ML estimates

- single-layer arsenene in contact with Ru(0001): ML-r2SCAN+rVV10 work per unit area to rigidly separate the interface 2.0 J/m2
- LiMnP₂O₇ [P2₁/c, #14]: ML-r2SCAN+U B_0 73 GPa